Calculated results with some random noise added

| compound | space group | case | functional | remark | (4−/2−) defect level above the top of the valence band [eV] |
|---|---|---|---|---|---|
| HfO2 | Pca21 | Si on Hf's site next to a vacancy of Hf | approximate HSE06 hybrid DFT | the host may rearrange around Si_Hf–v_Hf(-2); Si_Hf–v_Hf(-4) may not be converged | 2 |